Machine-learning estimates, not calculations

| formula | symmetry | system | functional | result |
|---|---|---|---|---|
| ordered Hf₀.₅Zr₀.₅O₂ | Pc | complex of a substitutional Ta impurity at the Hf site and a substitutional Li impurity at the Zr site, chemically ordered alloy | ML-predicted HSE06 hybrid DFT | binding energy of the complex (> 0 is attractive) for Li_Zr (q = -3) + Ta_Hf (q = -1) -> (Li_Zr-Ta_Hf) (q = -4) -0.19 eV |
| cubic Y2O3 | Ia-3 | Hf on Y's site next to Li on Y's site | surrogate HSE06 hybrid DFT | binding energy of the complex (> 0 is attractive) for Hf_Y (q = +1) + Li_Y (q = 0) -> (Hf_Y-Li_Y) (q = +1) 0.32 eV |
| CuAu-I ordered InGaAs2 | P-4m2 | Ca on Ga's site next to Ca on In's site, an ordered alloy | estimated HSE06 hybrid DFT | binding energy of the complex (> 0 is attractive) for Ca_Ga (q = -1) + Ca_In (q = -1) -> (Ca_Ga-Ca_In) (q = -2) -0.39 eV |
| B4 ZnO | - | complex of a Zn vacancy and a substitutional Be impurity at the Zn site | surrogate HSE06 hybrid DFT | binding energy of the complex (> 0 is attractive) for Be_Zn (q = 0) + V_Zn (q = +1) -> (Be_Zn-V_Zn) (q = +1) 0.5 eV |